ML estimates (not simulated directly):

* Li₃Al₃VTe₃ClF₂₆ (P3): ML-r2SCAN+U electron band mass 39 m_0
* NiTi(GaO₃)₂ (R-3), (01-12) face: ML-r2SCAN+U ionisation energy 6.7 eV
* AgB3P2S2 (P-4m2): ML-HSE06 predicted energy gap 1.8 eV
* amorphous Sb13Si7Se80: ML-r2SCAN+rVV10 (remark: a learned potential made the glass) Young's modulus E 14 GPa
* a-Si₀.₆₆Ca₀.₃Te₀.₀₄O₁.₇: ML-r2SCAN+rVV10 (remark: a learned potential made the glass) formation energy relative to the pure elements -3.0 eV per atom
* Cr₂PbAu₂S₁₀ (chromium lead gold sulfide) (Pmma): ML-r2SCAN+rVV10 bulk modulus B0 45 GPa
* intermetallic TiZn₃ (P6/mmm), (10-11) face: ML-r2SCAN work function 4.2 eV
* In₀.₃₁₂₅Al₀.₃₁₂₅Ga₀.₃₇₅P/Al₀.₉₃₇₅Ga₀.₀₆₂₅As₀.₃₇₅P₀.₆₂₅ heterojunction on a (001) AlAs substrate: ML-HSE06 + spin-orbit coupling (remark: this method failed a lab check) Ec(Al₀.₉₃₇₅Ga₀.₀₆₂₅As₀.₃₇₅P₀.₆₂₅) - Ec(In₀.₃₁₂₅Al₀.₃₁₂₅Ga₀.₃₇₅P) -0.3 eV
* SrCr2SO8 (Cmmm): ML-r2SCAN+U E_f -2.1 eV per atom
* orthorhombic LaBO₃ (100) contacted by hexagonal MoC (11-20): ML-r2SCAN+rVV10 with HSE06 band edges (remark: this method failed a lab check) electron injection barrier 2.5 eV
* Ag2SnTe2S (Cmc21): ML-HSE06+D3 E_f -0.1 eV per atom
* AlAsW2O8 (P21/m): ML-r2SCAN+U (remark: without LO-TO splitting) highest optical phonon frequency at Γ 974 cm^-1
* FeAs(CN)₆ (P2₁2₁2₁): ML-r2SCAN (remark: without LO-TO splitting) highest optical phonon frequency at Γ 2369 cm^-1
* ZrNbS₄ (zirconium niobium sulfide) (P-3m1), (0001) face: ML-r2SCAN+rVV10 specific surface energy 0.2 J m⁻²
* SrNi₂Sb₂ (strontium nickel antimonide) (P4/nmm), (001) face: ML-r2SCAN work function 3.2 eV
* Pd (110)/1L-Bi₂Se₃: ML-r2SCAN+rVV10 ideal work of separation (unrelaxed) 2.3 J m⁻²
* BaAuGaSe₃ (barium gold gallium selenide) (P4/n), selenium vacancy: ML-r2SCAN+rVV10 with HSE06 band edges (remark: further charges may be stable) (0/-1) CTL above the VBM 1.6 eV
* Cu₂Al₂O₅ (copper aluminum oxide) (C2/c), (110) face, from the bulk band edges: ML-r2SCAN ionisation energy 5.7 eV
* a-SiO₂/Ta₃Ga interface: ML-r2SCAN (remark: a learned potential made the glass; this method failed a lab check) Φm,eff 4.2 eV
* Hf (hafnium) (P6₃/mmc), dilute Zn impurity: ML-r2SCAN impurity solution energy relative to its pure element 0.0 eV
* Y₃GdTe₂ (yttrium gadolinium telluride) (Ibam), one gadolinium and one yttrium atom with their lattice sites swapped, charge: 0: ML-r2SCAN+rVV10 formation energy of a close antisite pair 0.0 eV
* amorphous Al51Si38Zr11 oxynitride with 50% N: ML-r2SCAN with HSE06's shift (remark: a learned potential made the glass; this method failed a lab check) predicted Tauc gap 3.9 eV
* SrMg₃SnN₄ (strontium magnesium tin nitride) (I4₁/a), neutral nitrogen vacancy, N-rich: ML-r2SCAN defect formation enthalpy ΔHf 2.2 eV
* InₓAl₁₋ₓAs (x = 0.75)/MgSe₁₋ₓTeₓ (x = 0.125) heterojunction on a (110) InP substrate: ML-HSE06 + spin-orbit coupling (remark: this method failed a lab check) Ev(In₀.₇₅Al₀.₂₅As) - Ev(MgSe₀.₈₇₅Te₀.₁₂₅) 1.4 eV